Read every value below as a machine-learned estimate of what the stated method would give, not as a calculation or measurement. Some random noise has been added.

According to ML-predicted r²SCAN, the interfacial dopant segregation energy for beryllium occupying one Ge site at the buried interface of amorphous Al2Si2O7-covered Ge (100) (remark: an idealized interface; a learned potential made the glass) equals about -3.2 eV.
For a system consisting of the interface between Ag (001) and SrMoO3 (110) (cubic perovskite type) containing 4.5e14 sulfur atoms per square centimetre (remark: not checked against measurements), the ML-predicted r²SCAN relaxed adhesion energy (work per area to split the interface, minimized over which surface keeps the impurity) is 0.6 J/m².
Q: What is the ML-predicted r²SCAN work of separation (relaxed separated slabs minus the joined interface, per unit area, with the impurity on its preferred side) for Bi (0001)/MgO (001) (rock salt type) with zirconium at a dose of 5.7e14 cm^-2 between film and substrate (remark: not checked against measurements)? A: 0.1 J/m².
Turning to gold in an interstitial position complexed with bismuth incorporated on the oxygen sublattice (Au_i–Bi_O) in cubic Cu2O (Pn-3m), the ML-predicted HSE binding energy (positive if they attract) (between neutral defects) amounts to 0.95 eV.
